Neural-network predictions for materials that may not exist (not simulated directly):

The lithium interstitial in double perovskite Ca<sub>2</sub>MgWO<sub>6</sub> was studied in ML-HSE06 (remark: further charges may be stable), where its transition level above valence band (+1/0) equals 4.11 eV.
Within ML-r2SCAN+rVV10, In(101) deposited on La<sub>2</sub>SiO<sub>5</sub>(−101) (X1 oxyorthosilicate type) (remark: this method failed a lab check) is found to have a work of separation of 0.61 J/m².
Within ML-r2SCAN, orthorhombic Dy<sub>2</sub>O<sub>3</sub> in Pbca, #61 (calculated at 300 K) is found to have an isotopically pure lattice thermal conductivity of 4.8 W/(m K).
Hf in the Cu matrix (T = 800 K) was studied in ML-r2SCAN, where its free energy of segregation to grain boundaries equals -0.83 eV.
tetragonal Ca<sub>2</sub>Au<sub>5</sub>Ga in I4mm, #107 was studied in ML-r2SCAN, where its plasma frequency equals 4.65 eV.
Within ML-r2SCAN, trigonal MgCaPd<sub>2</sub>P<sub>2</sub> in P-3m1, #164 is found to have a formation energy of -0.87 eV/atom.
Within ML-r2SCAN, quasi-harmonic to first order, CaZrN2 in I41/amd is found to have a mean linear thermal expansion at 300 K by r2SCAN of 10.8 10⁻⁶/K.
Within ML-r2SCAN+rVV10, double-layer CrO<sub>2</sub>F<sub>2</sub> (remark: this method failed a lab check) is found to have a work of separation of 0.248 J/m².